Approximate values from a learned model for materials that may not exist

Calculations on the interface between Ni3Ge and N-terminated diamond(001) with ML-r²SCAN yield an areal energy density of the interface of 3.6 J/m².
Calculations on the crystalline Ta3ZrC4/a-HfO2 interface, with 7 O/nm² at the interface with ML-r²SCAN (remark: a learned potential made the glass; this method failed a lab check) yield an effective workfunction Φ_eff of 3.8 eV.
Calculations on Gd4BeCr3O12 (P-1) with ML-HSE06 yield a high-frequency relative permittivity of 5.0.
With ML-r2SCAN with hybrid band edges, we obtain for amorphous Si0.5Sm0.5O1.27N0.32 on InGaSb2 (remark: a learned potential made the glass; this method failed a lab check; 4f levels left out) a conduction band offset (Si0.5Sm0.5O1.27N0.32 relative to InGaSb2) of 3.2 eV.
Calculations on the copper aluminum oxide (01−12)/cobalt aluminide (110) interface with ML-r2SCAN+rVV10 with HSE06 band edges yield an electron Schottky barrier of 1.8 eV.
Calculations on CrMg on amorphous ZrO2 with ML-r²SCAN (remark: a learned potential made the glass) yield an unrelaxed work of adhesion of 2.1 J/m².
With ML-r2SCAN+rVV10, we obtain for the 1L bismuth telluride/zirconium silicon sulfide interface a rigid work of separation of 0.3 J/m².
Calculations on Na3AuTe2 (R-3c) with ML-r2SCAN+rVV10 yield a modulus of elasticity in shear of 9 GPa.